Estimates from a network trained on simulations for real and hypothetical materials.

ML-HSE06 run on Hf3Sc4Si2Pb2S3 (No. 115) finished: estimated band gap E_g = 0.00 eV
ML-r2SCAN with HSE06's shift run on amorphous Hf78Y16As6 oxide (remark: a learned potential made the glass; this method failed a lab check) finished: estimated optical gap E_opt from Tauc extrapolation = 5.20 eV
ML-r2SCAN run on Ca2MgO3 (No. 164), Ca–Mg antisite pair, charge: 0 finished: swap energy ΔE_swap for two nearby atoms = 0.25 eV
ML-r2SCAN+rVV10 run on Pt(001) on Ti-ended Ti2SC(0001) (211 MAX structure) (remark: this method failed a lab check) finished: W_sep = 6.10 J m-2
ML-r2SCAN+rVV10 run on BiSnBS4 (C2/c) finished: hole effective mass m_p* = 0.85 m0
ML-r2SCAN+rVV10 run on C9H10Cl2N2 (No. 2) finished: electron band mass = 5.3 m0
ML-r2SCAN run on Y3AgSnS7 (No. 173) finished: electron band mass = 0.95 m0
ML-r2SCAN+rVV10 run on PtTe/1L SnSe finished: unrelaxed interfacial cleavage energy = 0.42 J m-2
ML-r2SCAN run on Ti2Fe3Si5 (100) surface (No. 36) finished: E_vac − E_F = 4.39 eV
ML-r2SCAN run on amorphous Al2O3–Ti3Si interface (remark: a learned potential made the glass; this method failed a lab check) finished: Φ_m,eff = 3.75 eV
ML-r2SCAN+D4 run on Ra4Cd4As (No. 164) finished: G = 8.4 GPa
ML-r2SCAN run on Ca5AgO6 (No. 12) finished: hole effective mass m_p* = 6.8 m0
ML-HSE06 run on CaGa2B2O7 (No. 63) finished: high-frequency dielectric constant ε_∞ = 2.84
ML-r2SCAN+rVV10 run on amorphous 79.5HfO2–10.2La2O3–6Ta2O5–4.2Sc2O3 (mol%) (remark: a learned potential made the glass) finished: material density = 8.44 g/cm3
ML-r2SCAN+rVV10 run on hexagonal Mg(0001) grown on cubic PdCu3(100) (remark: this method failed a lab check) finished: W_sep = 2.83 J m-2
ML-HSE06 run on Na2W4O13 (101) surface (No. 4), from the bulk band edges finished: ionization potential (IP) = 8.72 eV